Output of a DFT surrogate for known or invented materials (not simulated directly):

Q: What does ML-r²SCAN give for Sn2GeSbRh2 (Fmm2)?
A: The interband ε2 (0.75 eV) is 33.2.

Q: What does ML-r²SCAN give for Sr5Ag3PdAu3 (P4/mmm)?
A: The interband ε2 (0.75 eV) is 25.9.

Q: What does ML-r²SCAN give for the Sr-Cu-Zn compound Sr2Cu2Zn (C2/c)?
A: The interband ε2 (0.75 eV) is 56.

Task: estimate the ML-r²SCAN result for yttrium platinum antimonide (P-62m).
Answer: interband ε2 (0.75 eV) 16.1

Task: estimate the ML-r²SCAN result for the La-Rh-Li compound La2RhLi (Amm2).
Answer: interband ε2 (0.75 eV) 46.8

Q: What does ML-r²SCAN give for the Y-Mg-Co compound Y12MgCo6 (Im-3)?
A: The interband ε2 (0.75 eV) is 40.4.

Task: estimate the ML-r2SCAN+rVV10 result for Sr2Pd3ScBi4 (P-4m2).
Answer: interband ε2 (0.75 eV) 21.0

Task: estimate the ML-r²SCAN result for hafnium carbide (Hf3C2) (R-3m).
Answer: interband ε2 (0.75 eV) 25.5

Task: estimate the ML-r2SCAN+rVV10 result for indium lanthanum telluride (InLa4Te8) (R-3m).
Answer: interband ε2 (0.75 eV) 5.6

Q: What does ML-r²SCAN give for the Ca-Ga-Sn compound Ca2Ga6Sn (P-3m1)?
A: The interband ε2 (0.75 eV) is 77.

Q: What does ML-r²SCAN give for the La-Mn-Pd compound La3Mn2Pd3 (P63/mcm)?
A: The interband ε2 (0.75 eV) is 50.1.

Q: What does ML-r²SCAN give for the Y-Pt-Ga compound Y2Pt3Ga (R-3m)?
A: The interband ε2 (0.75 eV) is 46.7.

Q: What does ML-r²SCAN give for MnTiZrAsSe5 (P3m1)?
A: The interband ε2 (0.75 eV) is 12.9.

Task: estimate the ML-r²SCAN result for chromium(III) phosphide (Pnma).
Answer: interband ε2 (0.75 eV) 29.6

Q: What does ML-r2SCAN+rVV10 give for Ir3In3Ca6Ba2N11 (P4/mmm)?
A: The interband ε2 (0.75 eV) is 3.84.

Task: estimate the ML-r²SCAN result for barium rhodium arsenide (Ba3Rh4As4) (Pmmm).
Answer: interband ε2 (0.75 eV) 28.6

Q: What does ML-r²SCAN give for CoAgGe (Pnma)?
A: The interband ε2 (0.75 eV) is 36.3.

Task: estimate the ML-r²SCAN result for the V-W-Mn compound V3WMn (C2/m).
Answer: interband ε2 (0.75 eV) 61

Task: estimate the ML-r²SCAN result for the Rh-Zn-Pd compound Rh5Zn4Pd (P4/mmm).
Answer: interband ε2 (0.75 eV) 49.6

Q: What does ML-r²SCAN give for strontium calcium zinc silicide (Sr2CaZn3Si4) (P-4m2)?
A: The interband ε2 (0.75 eV) is 16.6.

Q: What does ML-r2SCAN+rVV10 give for Ba2AsBi4 (I4/mmm)?
A: The interband ε2 (0.75 eV) is 40.9.

Task: estimate the ML-r2SCAN+rVV10 result for the Ga-Bi compound Ga5Bi2 (C2/m).
Answer: interband ε2 (0.75 eV) 79

Q: What does ML-r²SCAN give for the Ca-Zn-Ga compound CaZnGa6 (Amm2)?
A: The interband ε2 (0.75 eV) is 77.

Q: What does ML-r2SCAN+rVV10 give for Co2Ga9Ca3BaGe2 (Cmc21)?
A: The interband ε2 (0.75 eV) is 36.0.